Estimated by a model fitted to DFT

Within ML-r2SCAN+rVV10, cubic CoSi(110) on hexagonal K3Bi(0001) (remark: this method failed a lab check: work of separation) is found to have a work per unit area to separate the interface into two free surfaces of 0.91 J m-2.

P6/mmm La10Si8O3(10-10) on Pm-3m YbIn(111) was studied in ML-r2SCAN+rVV10, where its work per unit area to separate the interface into two free surfaces equals 1.99 J m-2.

orthorhombic VB(010) on tetragonal AlInAs2(001) [zincblende (100)] was studied in ML-r2SCAN+rVV10 (remark: this method failed a lab check: work of separation), where its work per unit area to separate the interface into two free surfaces equals 2.3 J m-2.

tetragonal NbPd3(112) on orthorhombic LaRhO3(110) was studied in ML-r2SCAN+rVV10 (remark: this method failed a lab check: work of separation), where its work per unit area to separate the interface into two free surfaces equals 2.85 J m-2.

cubic ZrMo2(100) on tetragonal BaHI(001) was studied in ML-r2SCAN+rVV10 (remark: this method failed a lab check: work of separation), where its work per unit area to separate the interface into two free surfaces equals 0.81 J m-2.

P4/mmm TaRu(101) on P63/mmc Mo2GaC(10-12) was studied in ML-r2SCAN+rVV10, where its work per unit area to separate the interface into two free surfaces equals 4.49 J m-2.

Within ML-r2SCAN+rVV10, cubic CsPbBr3(100) on rhombohedral LaAlO3(01-12) is found to have a work per unit area to separate the interface into two free surfaces of 1.08 J m-2.

orthorhombic LaRh(010) on orthorhombic Cu2CdSiS4(010) was studied in ML-r2SCAN+rVV10 (remark: this method failed a lab check: work of separation), where its work per unit area to separate the interface into two free surfaces equals 1.32 J m-2.

Within ML-r2SCAN+rVV10, Pnma NiSi(001) on Pnnm CuSe2(001) is found to have a work per unit area to separate the interface into two free surfaces of 1.62 J m-2.

hexagonal Be(10-10) on cubic Pb(100) was studied in ML-r2SCAN+rVV10, where its work per unit area to separate the interface into two free surfaces equals 1.39 J m-2.

Within ML-r2SCAN+rVV10, I4/mmm TaNi2(110) on P63/mmc Hf3Al3C5(0001) is found to have a work per unit area to separate the interface into two free surfaces of 3.73 J m-2.

cubic SrTl(110) on hexagonal Mn5Ge3(10-10) was studied in ML-r2SCAN+rVV10, where its work per unit area to separate the interface into two free surfaces equals 1.7 J m-2.

cubic YZn(111) on orthorhombic Sn2S3(001) was studied in ML-r2SCAN+rVV10 (remark: this method failed a lab check: work of separation), where its work per unit area to separate the interface into two free surfaces equals 3.63 J m-2.

Within ML-r2SCAN+rVV10, Pm-3m ScAl3(111) on P63/mmc La(0001) is found to have a work per unit area to separate the interface into two free surfaces of 2.06 J m-2.

Within ML-r2SCAN+rVV10, P21/m Ir4Si5(100) on Pnma CuSbS2(001) (remark: this method failed a lab check: work of separation) is found to have a work per unit area to separate the interface into two free surfaces of 1.5 J m-2.

orthorhombic MoGe2(001) on cubic V3Sn(111) was studied in ML-r2SCAN+rVV10, where its work per unit area to separate the interface into two free surfaces equals 4.26 J m-2.